Properties predicted by machine learning for possibly hypothetical materials (not first-principles results).

We ran ML-r²SCAN on Ta4Nb5Sn2Ir6Rh2 in P4mm and found that its ε2 at 0.75 eV excluding the intraband (Drude) term is 40.3.

When LaBiF6 in Amm2 is calculated with ML-r2SCAN shifted to the HSE06 gap+SOC, the 589 nm refractive index is 1.78.

We ran ML-r²SCAN on Re4Ni2C in Fd-3m and found that its lowest plasmon excitation energy is 20.3 eV.

We ran ML-r²SCAN on Y4AlZnNi8Ir6 in P-4m2 and found that its density is 11.3 g cm⁻³.